Within ML-DFT (r2SCAN), glassy Si0.69Sc0.16Al0.15O1.845 (remark: a learned potential made the glass) is found to have a static k value of 5.67.
amorphous B₀.₅Ti₀.₃₅Nb₀.₁₅Ox was studied in ML-DFT (r2SCAN) (remark: a learned potential made the glass), where its static k value equals 12.4.